* CuAs2O6 (P-31m): ML-DFT-PBEsol ρ_calc 5.8 g/cc
* ZnBeO2 (Pna2_1, orthorhombic): ML-DFT-r2SCAN optical anisotropy Δn 0.03